Estimates only: a machine-learned model predicted what each named method would give, and no value below is a calculation or measurement. Some random noise has been added.

The short answer is that the surrogate r²SCAN interface segregation energy (lowest-energy interface site minus semiconductor bulk site) for an extra Zn atom between lattice sites at an interface site in the SrSi/Si(110) stack (remark: an idealized interface) is -2.2 eV.
For Ir(111) on Pt-terminated PtCoO2(0001) (delafossite structure) with 1.0e15 O atoms per square centimetre between them (remark: this method has passed no lab check, and failed one on pairs that react), we find the surrogate r2SCAN+rVV10 relaxed separation work (lower of the values for leaving the impurity on the film or on the substrate) to be 3.0 J/m^2.
As for a cluster of three Bi and one B substituted next to a vacancy in Si (elemental silicon), the total binding energy (neutral cluster relative to all its separate neutral parts, positive if bound) with surrogate HSE06 comes out at 6.4 eV.
In the surrogate HSE06 description of the hydrogen interstitial paired with a hydrogen atom occupying a germanium lattice site in zinc blende Si₀.₅Ge₀.₅ (F-43m, cubic, ordered alloy phase), the binding energy (neutral defects, energy cost of separating the pair) is 2.4 eV.
With exchange and correlation described by surrogate r2SCAN+rVV10, the work of separation after relaxation for Li-terminated LiAlO2(101) (γ-LiAlO2 structure) coated with Pt(001), with N at 2.4 atoms per nm² at the boundary (remark: this method failed a lab check: a work of adhesion's change between two substrates) is about 1.1 J/m^2.
Surrogate HSE06 predicts the total binding energy for a vacant site bordered by two In and one Sn in substitutional positions in Ge (germanium) (remark: all defects neutral) to be about 2.8 eV.
